Rough figures, taken from calculations and perturbed at random

{"formula": "bixbyite Sc2O3", "case": "Sc-site Mg with an adjacent Sc vacancy carrying total charge -4", "xc": "approximate HSE06", "remark": "The guest and the vacancy have formal charges of one sign, so they may repel, and be kept together only by the definition", "migration barrier (in all three dimensions) [eV]": 2.11}
{"formula": "rutile TiO2", "case": "mobile interstitial Mn carrying total charge +3, unpaired electrons: 4", "xc": "approximate r2SCAN", "hopping barrier for long-range diffusion (along [0 0 1]) [eV]": 1.17}